Compound & Symmetry & Theory & Predicted band gap [eV] \\
\hline
rhombohedral Ca$_{4}$Ga$_{8}$PtRh$_{7}$ & R$\bar{3}$m & ML-r²SCAN & 0.00 \\
tetragonal Zn$_{3}$CoSe$_{4}$ & I$\bar{4}$2m & ML-r²SCAN & 1.51 \\
monoclinic Al$_{9}$Si$_{2}$Os$_{4}$Pt$_{15}$ & C2/m & ML-r²SCAN & 0.00 \\
orthorhombic Y$_{12}$Ni$_{2}$Sn$_{15}$Ir$_{4}$ & C222$_{1}$ & ML-r²SCAN & 0.00 \\
tetragonal ZrSi$_{4}$Pd$_{3}$O$_{16}$ & I4$_{1}$/amd & ML-r2SCAN+rVV10 & 1.21 \\
tetragonal sodium hexachloroniobate & I$\bar{4}$m2 & ML-r2SCAN+rVV10 & 2.26 \\
hexagonal Sr$_{15}$Zn$_{28}$Si$_{21}$B$_{6}$Rh$_{7}$ & P$\bar{6}$2m & ML-r²SCAN & 0.00 \\
trigonal Ba$_{2}$Ge$_{3}$Si & P$\bar{3}$m1 & ML-r²SCAN & 0.00 \\